Estimated by a model fitted to DFT

Q: What does ML-predicted r2SCAN+rVV10 give for the VB2(10-11) (P6/mmm)/TaSi2(0001) (P6422) interface?
A: The work of separation W_sep is 3.67 J m-2.

Task: estimate the ML-predicted r2SCAN+rVV10 result for the NiB(010) (Cmcm)/BaMg2Sb2(10-11) (P-3m1) interface (remark: this method failed a lab check: work of separation).
Answer: work of separation W_sep 1.11 J m-2

Task: estimate the ML-predicted r2SCAN+rVV10 result for the Sb(01-15) (R-3m)/LaGa2(0001) (P6/mmm) interface.
Answer: work of separation W_sep 1.94 J m-2

Task: estimate the ML-predicted r2SCAN+rVV10 result for the Pd7Se2(10-1) (P21/c)/V(100) (Im-3m) interface.
Answer: work of separation W_sep 4.46 J m-2

Q: What does ML-predicted r2SCAN+rVV10 give for R-3m Bi(01-12) on Pna21 CdP2(100) (remark: this method failed a lab check: work of separation)?
A: The work of separation W_sep is 0.6 J m-2.

Q: What does ML-predicted r2SCAN+rVV10 give for the TiS3(001) (P21/m)/GaF3(0001) (R-3c) interface?
A: The work of separation W_sep is 0.19 J m-2.

Task: estimate the ML-predicted r2SCAN+rVV10 result for the Rh(110) (Fm-3m)/Sc2Se3(001) (Fddd) interface (remark: this method failed a lab check: work of separation).
Answer: work of separation W_sep 2.15 J m-2

Q: What does ML-predicted r2SCAN+rVV10 give for the PbTiO3(100) (P4mm)/Ba2NF(0001) (R-3m) interface?
A: The work of separation W_sep is 1.21 J m-2.

Q: What does ML-predicted r2SCAN+rVV10 give for the V5Si3(100) (I4/mcm)/Sr4P2O(001) (I4/mmm) interface (remark: this method failed a lab check: work of separation)?
A: The work of separation W_sep is 2 J m-2.

Task: estimate the ML-predicted r2SCAN+rVV10 result for the Lu(10-11) (P63/mmc)/CoSi2(111) (Fm-3m) interface.
Answer: work of separation W_sep 3.85 J m-2

Task: estimate the ML-predicted r2SCAN+rVV10 result for a Pt(001) coating on Ti-ended Ti5Si3(10−11) (remark: this method has passed no lab check, and failed one on pairs that react).
Answer: work of separation W_sep 5.72 J m-2

Q: What does ML-predicted r2SCAN+rVV10 give for the Si(100) (Fd-3m)/TiS3(001) (P21/m) interface?
A: The work of separation W_sep is 1.36 J m-2.

Q: What does ML-predicted r2SCAN+rVV10 give for the Rb2HgO2(001) (I4/mmm)/CaHI(001) (P4/nmm) interface?
A: The work of separation W_sep is 0.19 J m-2.

Q: What does ML-predicted r2SCAN+rVV10 give for Pm-3m RuAl(100) on Pmc21 ScAlN2(100) [wurtzite (11-20)] (remark: this method failed a lab check: work of separation)?
A: The work of separation W_sep is 3.12 J m-2.

Q: What does ML-predicted r2SCAN+rVV10 give for Pm-3m TbMg(110) on P42/n Nb3Si(100)?
A: The work of separation W_sep is 2.59 J m-2.

Task: estimate the ML-predicted r2SCAN+rVV10 result for the Ru2Si(001) (Pnma)/SrN2O6(110) (Pa-3) interface (remark: this method failed a lab check: work of separation).
Answer: work of separation W_sep 1.19 J m-2